{"formula": "CoGaInNi7Sc4", "sg": "P1", "xc": "ML-r2SCAN meta-GGA", "universal anisotropy index A^U": 0.6}
{"formula": "C6NbSc3Ta2", "sg": "C2/m", "xc": "ML-r2SCAN meta-GGA", "small-sphere absorption in water over the 700–1350 nm range [μm²/μm³]": 6.1}
{"formula": "HfSnS3", "sg": "Pnma", "case": "Nb on Hf's site", "xc": "ML-DD-RSH-CAM", "remark": "further charges may be stable", "(0/-) acceptor level below the conduction band [eV]": 0.5}
{"formula": "BiO5SrTa", "sg": "P2_1/c", "xc": "ML-r²SCANh", "predicted Eg^dir [eV]": 4.3}
{"formula": "CrW", "sg": "P2_1/m", "xc": "ML-r2SCAN meta-GGA", "interband imaginary permittivity ε″ at 2 eV": 32}
{"formula": "Al5Co2", "sg": "P6_3/mmc", "xc": "ML-r2SCAN meta-GGA", "small-sphere absorption in water over the 400–700 nm range [μm²/μm³]": 12}
{"formula": "C15 MgCu2(100)/cubic antiperovskite Ca3PN(110) interface", "xc": "ML-r²SCAN+rVV10 with HSE06 band edges", "remark": "this method failed a lab check", "hole barrier height [eV]": 0.4}
{"formula": "La2NiZn3Ge4", "sg": "P-4m2", "xc": "ML-r2SCAN meta-GGA", "absorptive part ε2 of the complex permittivity for 633 nm light": 24}